A fitted model's guesses for materials that may not exist.

Calculations on a-B–C–Te (12 at.% B, 84 at.% C and 4 at.% Te, density 2.049 g/cm³) with ML-r2SCAN+rVV10 (remark: a learned potential made the glass) yield a formation energy of 0.52 eV/atom.

Calculations on Zr–Ti–Hf metallic glass (39 at.% Zr, 38 at.% Ti and 23 at.% Hf) with ML-r2SCAN (remark: a learned potential made the glass) yield a formation energy of 0.14 eV/atom.

Calculations on a-BKSiAlOx (B:K:Si:Al = 53:23:16:8) with ML-r2SCAN+rVV10 (remark: a learned potential made the glass) yield a formation energy of -2.65 eV/atom.

Calculations on a-Ga–Te (14 at.% Ga and 86 at.% Te) with ML-r2SCAN+rVV10 (remark: a learned potential made the glass) yield a formation energy of -0.02 eV/atom.

Calculations on a-TaYHfOx (Ta:Y:Hf = 50:32:18) with ML-r2SCAN+rVV10 (remark: a learned potential made the glass) yield a formation energy of -3.43 eV/atom.

Calculations on amorphous Hf72Y18Al10 oxide with ML-r2SCAN+rVV10 (remark: a learned potential made the glass) yield a formation energy of -3.72 eV/atom.

Calculations on a-Si0.698C0.302:H (47 at.% H, density 2.104 g/cm³) with ML-r2SCAN+rVV10 (remark: a learned potential made the glass) yield a formation energy of 0.07 eV/atom.

Calculations on amorphous aluminum zirconium niobium oxide (Zr/(Al+Zr+Nb) = 0.14, Nb/(Al+Zr+Nb) = 0.09) with ML-r2SCAN+rVV10 (remark: a learned potential made the glass) yield a formation energy of -3.25 eV/atom.

With ML-r2SCAN+rVV10, we obtain for a-Ta-Na-Al-O-N (cation ratio Ta:Na:Al = 47:45:8, N/(N+O) = 0.19) (remark: a learned potential made the glass) a formation energy of -2.47 eV/atom.

With ML-r2SCAN+rVV10, we obtain for a-Ti–H (73 at.% Ti and 27 at.% H, density 2.124 g/cm³) (remark: a learned potential made the glass) a formation energy of -0.12 eV/atom.

With ML-r2SCAN+rVV10, we obtain for amorphous Al71As29 oxide (remark: a learned potential made the glass) a formation energy of -2.69 eV/atom.

Calculations on a-Ge–Se–S (20 at.% Ge, 25 at.% Se and 55 at.% S) with ML-r2SCAN+rVV10 (remark: a learned potential made the glass) yield a formation energy of -0.11 eV/atom.

With ML-r2SCAN+rVV10, we obtain for amorphous In48Al23Y17Sr12 oxynitride with 26% N (remark: a learned potential made the glass) a formation energy of -2.16 eV/atom.

With ML-r2SCAN+rVV10, we obtain for a-Si–P (76 at.% Si and 24 at.% P, density 2.292 g/cm³) (remark: a learned potential made the glass) a formation energy of 0.14 eV/atom.

With ML-r2SCAN+rVV10, we obtain for a-GeWSiSnOx (Ge:W:Si:Sn = 66:15:10:9) (remark: a learned potential made the glass) a formation energy of -1.89 eV/atom.

Calculations on a-Si-Al-B-O-N (cation ratio Si:Al:B = 65:21:14, N/(N+O) = 0.52) with ML-r2SCAN+rVV10 (remark: a learned potential made the glass) yield a formation energy of -1.89 eV/atom.

With ML-r2SCAN, we obtain for a-La–P (53 at.% La and 47 at.% P) (remark: a learned potential made the glass) a formation energy of -1.30 eV/atom.

Calculations on a-Ga-Al-O-N (cation ratio Ga:Al = 96:4, N/(N+O) = 0.27) with ML-r2SCAN+rVV10 (remark: a learned potential made the glass) yield a formation energy of -1.63 eV/atom.

With ML-r2SCAN+rVV10, we obtain for a-ScTaNbOx (Sc:Ta:Nb = 51:42:7) (remark: a learned potential made the glass) a formation energy of -3.38 eV/atom.

With ML-r2SCAN+rVV10, we obtain for amorphous Zr62Al23Si15 oxide (remark: a learned potential made the glass) a formation energy of -3.45 eV/atom.

With ML-r2SCAN, we obtain for amorphous Fe78W11B11 (remark: a learned potential made the glass) a formation energy of 0.17 eV/atom.

With ML-r2SCAN+rVV10, we obtain for amorphous silicon magnesium zinc oxide (Mg/(Si+Mg+Zn) = 0.17, Zn/(Si+Mg+Zn) = 0.03) (remark: a learned potential made the glass) a formation energy of -2.93 eV/atom.

With ML-r2SCAN+rVV10, we obtain for a-SiSnGeInOx (Si:Sn:Ge:In = 31:29:21:19) (remark: a learned potential made the glass) a formation energy of -2.08 eV/atom.

Calculations on Ga–Mo metallic glass (61 at.% Ga and 39 at.% Mo) with ML-r2SCAN (remark: a learned potential made the glass) yield a formation energy of 0.10 eV/atom.

Calculations on amorphous Ge20Si31In49 with ML-r2SCAN+rVV10 (remark: a learned potential made the glass) yield a formation energy of 0.11 eV/atom.

Calculations on a-Al-O-N (N/(N+O) = 0.71) with ML-r2SCAN+rVV10 (remark: a learned potential made the glass) yield a formation energy of -1.85 eV/atom.

Calculations on a-Si-P-O-N (cation ratio Si:P = 57:43, N/(N+O) = 0.49) with ML-r2SCAN+rVV10 (remark: a learned potential made the glass) yield a formation energy of -1.73 eV/atom.

Calculations on a-WZrOx (W:Zr = 61:39) with ML-r2SCAN+rVV10 (remark: a learned potential made the glass) yield a formation energy of -2.71 eV/atom.

Calculations on a-Ge–Sb–Te (30 at.% Ge, 23 at.% Sb and 47 at.% Te) with ML-r2SCAN+rVV10 (remark: a learned potential made the glass) yield a formation energy of 0.07 eV/atom.

Calculations on a-AlZrPLiOx (Al:Zr:P:Li = 37:34:26:3) with ML-r2SCAN+rVV10 (remark: a learned potential made the glass) yield a formation energy of -3.16 eV/atom.

Calculations on amorphous Si72Al28 oxynitride with 25% N with ML-r2SCAN+rVV10 (remark: a learned potential made the glass) yield a formation energy of -2.46 eV/atom.

With ML-r2SCAN+rVV10, we obtain for amorphous Sn46Zn23Ga22Cr9 oxide (remark: a learned potential made the glass) a formation energy of -1.86 eV/atom.